Formula	Symmetry	Case	Method	Remark	Result
Ru2P on Si(111)	-	-	ML-DFT-r2SCAN	-	interface energy 0.1 J/m2
β-Al1.25Ga0.75O3/β-Al0.75Ga1.25O3 on β-Al1.5In0.5O3(−201)	-	-	an ML model of a dielectric-dependent hybrid with spin–orbit coupling	this method failed a lab check	VBO (β-Al₁.₂₅Ga₀.₇₅O₃ − β-Al₀.₇₅Ga₁.₂₅O₃) -0.2 eV
Al₄GeSb₂Te	I4̄2m	-	ML-r2SCAN+rVV10	-	lattice contribution to the thermal conductivity at 300 K (directional average, single isotope per element, r2SCAN + BTE) 31 W/mK
film of BaMg₂As₂(0001) [P3̄m1] on ZrS₂(0001) [P3̄m1]	-	-	ML-r2SCAN+rVV10 with HSE06 band edges	-	VBO (BaMg₂As₂ − ZrS₂) 1.2 eV
face-centered cubic rhodium metal	-	dilute Ru solute	ML-DFT-r2SCAN	-	heat of solution with respect to the pure elemental solute 0.1 eV
amorphous 49.2La₂O₃-35.4MgO-10.8HfO₂-4.6Bi₂O₃ (mol%)	-	-	ML-r2SCAN+rVV10	a learned potential made the glass	formation energy per atom (E_form) -3.4 eV per atom
zinc tin phosphide (ZnSnP₂)	Pna2₁	-	ML-HSE06+D3	without LO-TO splitting	ω_max(Γ) 374 1/cm
BeCd₃S₄	P4̄3m	Li_Cd defect	ML-r2SCAN with HSE06 band edges	further charges may be stable	(1-/0) level relative to the valence band maximum 0.5 eV
In₂CdSr₂Se₅	C222₁	-	ML-DFT-r2SCAN	-	ε_elec from r2SCAN 7.4
MnYbB₂O₆	P1̄	-	ML-r2SCAN+U and HSE06	-	ε(0) 11
La₃Co₂C₂N₃	I4/mmm	-	ML-DFT-r2SCAN	-	Drude plasma frequency 3.2 eV
Ti2PbO6	P4/nbm	-	ML-r2SCAN+rVV10	-	bulk elastic modulus 194 GPa
Ni₃ZnMgO₈	R3̄m	In_Zn defect	ML-DFT-HSE06	further charges may be stable	(0/1+) level relative to the valence band maximum 2.0 eV
amorphous Co52Al25Zn23 oxynitride with 17% N	-	-	ML-r2SCAN+rVV10	a learned potential made the glass	elastic modulus 110 GPa
amorphous 49.4SiO₂-20.5La₂O₃-19.3ZnO-10.8TiO₂ (mol%)	-	-	ML-r2SCAN+rVV10	a learned potential made the glass	density 4.5 g/cc
TaK₃O₄	P2/c	neutral V_K defect, K-rich conditions	ML-DFT-r2SCAN	-	formation energy E_f 3.7 eV
Sr₀.₅Ca₀.₅Zr₀.₇₅Hf₀.₂₅O₃/BaTiO₃ heterostructure on a (001) SrTiO₃ substrate	-	-	an ML model of a dielectric-dependent hybrid with spin–orbit coupling	this method failed a lab check	CBO (BaTiO₃ − Sr₀.₅Ca₀.₅Zr₀.₇₅Hf₀.₂₅O₃) -2.1 eV
ordered Cs₀.₇₅Na₀.₂₅Ge	Cmcm	-	ML-r2SCANh	-	estimated VBM–CBM gap 1.8 eV
NiRu3	Pm-3m	-	ML-DFT-PBEsol	-	rigidity modulus 151 GPa
In(101) on V-ended V3Si(001) (A15 structure)	-	-	ML-r2SCAN+rVV10	this method failed a lab check	ideal work of separation (W_sep) 2.5 J/m2
Zn₃Pd₂Zr	P6/mmm	-	ML-DFT-r2SCAN	-	Drude plasma frequency 4.9 eV
Cr(100) [Im3̄m]/NaMgF₃(001) [Pnma]	-	-	ML-r2SCAN+rVV10 with HSE06 band edges	this method failed a lab check	electron barrier height 2.3 eV
InGa7As8	F-43m	C on As's site	ML-r2SCAN with HSE06 band edges	further charges may be stable	(1-/0) level relative to the valence band maximum 0.0 eV
amorphous Ge₃₅S₃₅Se₃₀	-	-	an ML model of a learned potential	-	density 3.3 g/cc